## La2CaO4 (Cmcm)
ML-HSE06 results
predicted band gap Eg: 4.1 eV

## CaAg2CdF6 (P21/c)
ML-HSE06 results
predicted band gap Eg: 3.8 eV